Surrogate-model predictions

[ML-estimated r²SCAN+rVV10] hexagonal AuSn (10-11) grown on cubic ScAuSn (100) (remark: this method failed a lab check: work of separation): W_sep = 2.02 J/m2
[ML-estimated r²SCAN+rVV10] Ce (001)/Mo2C (101) interface (remark: this method has passed no lab check, and failed one on pairs that react): W_sep = 3.97 J/m2
[ML-estimated r²SCAN+rVV10] NaCl-type TbTe (100) grown on orthorhombic FeAl3Si2 (100): W_sep = 1.12 J/m2
[ML-estimated r²SCAN+rVV10] tetragonal Co2B (110) grown on tetragonal FePt (101): W_sep = 3.71 J/m2
[ML-estimated r²SCAN+rVV10] tetragonal TiAl3 (001) grown on tetragonal BaHI (001) (remark: this method failed a lab check: work of separation): W_sep = 0.47 J/m2
[ML-estimated r²SCAN+rVV10] Mg (0001)/HfSiO4 (100) interface (remark: this method failed a lab check: a work of adhesion's change between two substrates): W_sep = 0.82 J/m2
[ML-estimated r²SCAN+rVV10] tetragonal MoO2 (101) grown on Cu3Au-type VIr3 (110): W_sep = 3.29 J/m2
[ML-estimated r²SCAN+rVV10] Be (0001)/SrMoO4 (001) interface (remark: this method failed a lab check: a work of adhesion's change between two substrates): W_sep = 0.46 J/m2
[ML-estimated r²SCAN+rVV10] Cmcm Ta3N5(110) on Cm AlGa3N4(010) [wurtzite (11-20)]: W_sep = 1.79 J/m2
[ML-estimated r²SCAN+rVV10] cuprite Cu2O (111) grown on monoclinic NiPS3 (001): W_sep = 0.49 J/m2
[ML-estimated r²SCAN+rVV10] Sr(111) on SnO2(110) (rutile structure) (remark: this method failed a lab check: a work of adhesion's change between two substrates): W_sep = 2.54 J/m2
[ML-estimated r²SCAN+rVV10] D88 Ti5Si3 (10-10) grown on SiC (110) (F-43m) (remark: this method failed a lab check: work of separation): W_sep = 4.37 J/m2